These calculated values have been blurred a little, so none is exact.

Note on the PtGe–CdZnTe2(001) interface (remark: this method failed a lab check: a barrier's change between two contacts on one III–V crystal; this method failed a lab check: a barrier's change between two nitrides or other such compounds on Si or Ge): hole barrier with approximate r2SCAN with HSE06 band edges is about 0.79 eV.
The approximate r2SCAN with HSE06 band edges number for the hole barrier of the IrSi–Si(100) interface, with segregated Bi (remark: this method failed its lab check) is 0.55 eV.
For the hole barrier of the TiAl3–Ga2AsP(001) interface (remark: this method failed its lab check), approximate r2SCAN with HSE06 band edges yields 0.95 eV.
For the hole barrier for the Zr5Si3–Ge(100) interface, the approximate r2SCAN with HSE06 band edges value is about 0.15 eV.
In the approximate r2SCAN with HSE06 band edges description of the PdSn–3C-SiC(110) interface (remark: this method failed its lab check), the hole barrier is about 1.63 eV.
Next is the Zn–AlGaN2(000-1) interface (remark: this method failed its lab check), where approximate r2SCAN with HSE06 band edges puts the hole barrier at 2.0 eV.
Estimated hole barrier for the Re–ZnO(0001) interface (remark: this method failed its lab check) (approximate r2SCAN with HSE06 band edges): about 3.84 eV.
The value we adopt for the approximate r2SCAN with HSE06 band edges hole barrier of Gd3Si5 on GaSb(001) (remark: this method failed a lab check: a barrier's change between two contacts on one III–V crystal; this method failed a lab check: a barrier's change between two nitrides or other such compounds on Si or Ge; 4f levels left out) is -0.2 eV.
When 4H-SiC with an amorphous Sc0.8B0.2O1.5 overlayer (remark: a learned potential made the glass) is treated with approximate r2SCAN with hybrid band edges, the hole barrier is 2.76 eV.
With exchange and correlation described by approximate r2SCAN with HSE06 band edges, the hole barrier for WSi2 on Si(111), with segregated O (remark: this method failed its lab check) is 0.06 eV.
The value we adopt for the approximate r2SCAN with hybrid band edges hole barrier of amorphous Ti0.7Sn0.3O2 on 4H-SiC (remark: a learned potential made the glass) is 1.95 eV.
Here the hole barrier for the Os–4H-SiC(000-1) interface (remark: this method failed its lab check) is given by approximate r2SCAN with HSE06 band edges as about 1.67 eV.
The approximate r2SCAN+rVV10 with HSE06 band edges prediction for the hole barrier of Pnma PdSi(011) on P21/c SrNb2O6(101) (remark: this method failed a lab check: a barrier's change between two metals on one substrate) is 3.82 eV.
Evaluating the hole barrier for LaCu2 on AlGaN2(0001) (remark: this method failed its lab check) with approximate r2SCAN with HSE06 band edges gives about 2.54 eV.
Note that the approximate r2SCAN with hybrid band edges hole barrier for GaN with an amorphous Nb2Si2O9 overlayer (remark: a learned potential made the glass) is 1.98 eV.
At the approximate r2SCAN with HSE06 band edges level, the hole barrier for the TaPd3–Ge(111) interface (remark: this method failed its lab check) is about 0.16 eV.
Method: approximate r2SCAN+rVV10 with HSE06 band edges; property: hole barrier; structure: orthorhombic InS(100) with an orthorhombic NiGe(101) overlayer (remark: this method failed a lab check: a barrier's change between two metals on one substrate); value: 1.59 eV.
Our approximate r2SCAN with HSE06 band edges estimate of the hole barrier for ZrPt3 on Si(111) (remark: this method failed its lab check) is about 0.56 eV.
